| compound | symmetry | case | method | remark | result |
|---|---|---|---|---|---|
| GeAl5 | Cmmm | - | ML-DFT-PBEsol | - | resistivity ρ at 300 K 4.7 μΩ·cm |
| MoCu2Se4 (2L) | - | - | ML-r²SCAN+rVV10 | this method failed a lab check | work of separation W_sep 0.316 J/m^2 |
| Br6 La1 Rb1 Sr1 | P-31c, trigonal | - | ML-r²SCAN+rVV10 | - | hole effective mass 7.5 m₀ |
| CsSnP | C2/m | - | ML-DFT-r2SCAN | - | compression modulus 24.8 GPa |
| crystalline MoN/HfSiO4 interface | - | - | ML-DFT-r2SCAN | a learned potential made the glass | unrelaxed W_ad 1.39 J/m^2 |
| AgMg(110) on ZnTiO3(10−14) (ilmenite structure) | - | - | ML-r²SCAN+rVV10 | this method failed a lab check | W_sep 1.36 J/m^2 |
| La3 S2 Sb1 | Immm, orthorhombic | (010)-oriented surface | ML-RPBE | - | energy of sulfur adsorption with the revised Perdew–Burke–Ernzerhof (RPBE) functional -1.32 eV |
| P4/mmm CoPt(100) on Amm2 BaTiO3(010) | - | - | ML-r²SCAN+rVV10 | this method failed a lab check | W_sep 1.61 J/m^2 |